Within ML-r2SCAN+rVV10, zinc oxide (11-20) with a nickel germanide (101) overlayer, coincidence cell 3 (remark: this method failed a lab check) is found to have a work of separation of 1.5 J/m².
Within ML-DFT (r2SCAN), the neutral V_Al defect in MgZn2Al2 [I4/mmm, no. 139] (under aluminum-rich conditions) is found to have a defect formation energy of 0.9 eV.
Within ML-DFT (r2SCAN), Bi2O2ICl2 [P-1] is found to have a hole mass of 1.6 m_e.
Within ML-HSE06 + SOC, the interface of In0.75Al0.25As with In0.0625Ga0.9375As0.6875Sb0.3125 grown on Ge(110) (remark: this method failed a lab check) is found to have an electron barrier from the first layer into the second of 0.3 eV.
amorphous ScSiLaON (22.5 at.% Sc, 10.6 at.% Si, 9.3 at.% La, 34.5 at.% O and 23 at.% N) was studied in ML-DFT (r2SCAN) (remark: a learned potential made the glass), where its estimated gap with tail states equals 2.9 eV.
Within ML-r2SCAN+rVV10, the (102) surface of K2VSbS5 [Pnma] is found to have an ionization potential of 4.9 eV.
monolayer phosphorene on Ti2CCl2 was studied in ML-r2SCAN+rVV10 with HSE06 band edges (remark: this method failed a lab check), where its electron barrier equals 0.8 eV.
bilayer GeS2 was studied in ML-r2SCAN+rVV10 (remark: this method failed a lab check), where its work of separation equals 0.24 J/m².
Within ML-DFT (r2SCAN), a crystalline Y3WN4/zirconia gate stack (remark: a learned potential made the glass; this method failed a lab check) is found to have an effective work function of 3.5 eV.
Within ML-HSE06 with spin-orbit coupling where it matters, averaged at 300 K, over all directions, Ag2MgBa2Br8 [C2, no. 5] is found to have a mean hole mass in HSE06 of 1.6 mₑ.
Within ML-DFT (r2SCAN), Rb6La4Rh4CSO14 [P2/m, no. 10] is found to have a shear modulus of 31 GPa.
Within ML-r2SCAN+rVV10 with HSE06 band edges, a platinum(001) coating on zircon-structured zirconium silicate (101) is found to have an electron barrier of 3.6 eV.
Within ML-r2SCAN+rVV10, a palladium(001) coating on monoclinic tungsten trioxide-structured tungsten trioxide (001) (remark: this method failed a lab check) is found to have a work of separation of 0.8 J/m².
Within ML-r2SCAN+rVV10 with HSE06 band edges, Pb(111) on YF3(111) (β-YF3 structure) is found to have an electron barrier of 4.0 eV.
Within ML-DFT (r2SCAN), CuHgZnAlTe4 [I-4, no. 82] (temperature: 300) is found to have a mean lattice thermal conductivity with one isotope of each element at 300 K by the Boltzmann equation in r2SCAN of 2.8 W/(m K).
Within ML-DFT (r2SCAN), Y11Al12VZn6Ni2 [P-31m, no. 162] is found to have a bulk modulus of 79 GPa.